README: all listed values are machine-learned estimates of what the stated method would give and should not be cited as calculations or measurements. Some random noise has been added.

Property: binding energy for neutral defects (positive if bound); system: a Te_P-Hf_Ga pair in zinc-blende gallium phosphide (F-43m); ML-HSE value: 0.3 eV.
Evaluating the relaxed film-substrate work of separation for Ir (111) on RuO<sub>2</sub> (110) with 7.7e14 Ti atoms per square centimetre trapped beneath the film (remark: this method has passed no lab check, and failed one on pairs that react) with ML-r²SCAN+rVV10 gives 3.4 J m⁻².
With ML-HSE, the Eb (neutral defects, positive means attraction) for the complex formed by Nb in an interstitial position and a vacancy on the Zn sublattice in IGZO (InGaZnO4) (No. 10, an ordered alloy) is about 9.1 eV.
ML-r²SCAN+rVV10 | a layer of Mo (110) on a substrate of V-terminated V<sub>3</sub>Si (001) with B at a dose of 4.6e14 cm^-2 sandwiched between them (remark: this method has passed no lab check, and failed one on pairs that react) | relaxed separation work | 5.2 J m⁻²
The ML-r²SCAN prediction for the dopant segregation energy (best interface site relative to the semiconductor interior, negative if the interface is preferred) of Zn occupying one Si site placed at the Os (hcp)-on-Si (001) interface (remark: an idealized interface) is -1.5 eV.
In the ML-HSE description of diamond-cubic Ge (Fd-3m) containing the vanadium interstitial attached to a complex of one vacancy and three S on adjoining lattice sites, the neutral-interstitial binding energy is 3.1 eV.
For PtSn<sub>2</sub> on Si (001) with a single Se atom replacing Si at the interface (remark: an idealized interface), the interface segregation energy expected from ML-r²SCAN is -2.38 eV.
The short answer is that the ML-HSE complex binding energy for neutral defects (positive = bound) for the complex formed by silver substituting for gallium and antimony substituting for gallium in GaP (gallium phosphide) is about 2.5 eV.
The ML-r²SCAN number for the segregation energy (energy change on moving the dopant from inside the semiconductor to its most stable interface site) of the Mg-on-Si substitution at the plane of contact between ErSb and Si (110) (remark: an idealized interface) is -2.56 eV.
In the case of monolayer MoS<sub>2</sub> with O substituting for S sitting right next to an added Ti atom on top of the layer, the pair binding energy (neutral charge states, negative if unbound) from ML-HSE is 1.8 eV.
Density functional theory with ML-r²SCAN puts the segregation energy (final minus initial energy as the dopant leaves the semiconductor interior for the best interface site) for the Te_Si substitutional defect at the IrGa/Si (111) interface (remark: an idealized interface) at about -2.31 eV.
